Output of a DFT surrogate (not simulated directly):

BaV2CrSnO10 (space group I41/amd) / ML-r²SCAN / elastic stiffness C13 65 GPa
LaMnIr2 (space group R-3m) / ML-r²SCAN / elastic stiffness C13 93 GPa